Predictions of a model fitted to DFT for materials that may not exist (not calculations):

Calculations on PtNaTeO6 [C2/c] with ML-r2SCAN meta-GGA yield an elastic tensor component C12 of 98 GPa.